Machine-learning estimates, not calculations

With estimated DFT-HSE06, we obtain for Zn on the Ga site complexed with a Mn interstitial in IGZO in No. 10 (alloy with ordered site occupancy) an association energy (neutral defects, energy released on pairing) of 2.9 eV.
Calculations on Y at the Ga position complexed with a N interstitial in gallium nitride with ML-estimated DFT-HSE06 (remark: shallow levels aren't counted) yield a transition level ε(3+/2+) measured from the VBM of 0.09 eV.
With estimated DFT-HSE06, we obtain for Mn at the Ti position complexed with a vacancy on the Ti sublattice in tetragonal strontium titanate (remark: shallow levels aren't counted) a transition level ε(0/4-) measured down from the CBM of 2.1 eV.
With ML-DFT-HSE06, we obtain for Ag on Mg's site next to Li on Mg's site in MgO in Fm-3m an association energy ((Ag_Mg-Li_Mg)^- from Ag_Mg^0 + Li_Mg^-, energy released on pairing) of 0.18 eV.
With estimated DFT-HSE06, we obtain for Ge at the Ga position complexed with Sc at the Ga position in monoclinic gallium oxide an association energy ((Ge_Ga-Sc_Ga)^+ from Ge_Ga^+ + Sc_Ga^0, energy released on pairing) of 0.04 eV.
With ML-predicted DFT-HSE06, we obtain for Li on Al's site next to Ti on Al's site in α-Al2O3 in R-3c (remark: shallow levels aren't counted) a transition level ε(2-/3-) measured from the VBM of 7.37 eV.
With ML-DFT-HSE06, we obtain for Mg at the Ge position complexed with a Mn interstitial in quartz-type germanium dioxide an association energy (neutral defects, energy released on pairing) of 5.7 eV.
Calculations on Te at the O position complexed with a F interstitial in monoclinic zirconia in No. 14 with ML-estimated DFT-HSE06 (remark: shallow levels aren't counted) yield a transition level ε(6+/5+) measured from the VBM of 0.15 eV.
Calculations on P at the Ge position complexed with a Li interstitial in zinc-blende GeSi (alloy with ordered site occupancy) with surrogate DFT-HSE06 yield an association energy ((P_Ge-Li_i)^0 from P_Ge^+ + Li_i^+ + 2 e⁻, energy released on pairing) of 0.18 eV.
Calculations on Ga at the Se position complexed with a vacancy on the Se sublattice in zinc selenide with ML-DFT-HSE06 yield an association energy ((Ga_Se-V_Se)^- from Ga_Se^- + V_Se^0, energy released on pairing) of 0.54 eV.
Calculations on Sn at the C position complexed with a N interstitial in 4H-silicon carbide with estimated DFT-HSE06 yield an association energy ((Sn_C-N_i)^2+ from Sn_C^+ + N_i^+, energy released on pairing) of 0.56 eV.
With ML-estimated DFT-HSE06, we obtain for a Fe interstitial complexed with a K interstitial in zircon-type hafnium silicate an association energy (EF at the VBM, energy released on pairing) of -1.21 eV.
With ML-DFT-HSE06, we obtain for B on Si's site next to Ca on Si's site in Si2N2O in Cmc21 an association energy (neutral defects, energy released on pairing) of 1.67 eV.
With ML-DFT-HSE06, we obtain for Bi on C's site next to Zn on C's site in C in Fd-3m an association energy (neutral defects, energy released on pairing) of 5.25 eV.
Calculations on Zr diffusing interstitially in gallium phosphide (singly positive) with ML-predicted DFT-HSE06 yield a migration barrier of 2 eV.
Calculations on the F–vacancy pair moving on the Mo sublattice in molybdenum with surrogate DFT-r2SCAN yield a migration barrier of 1.25 eV.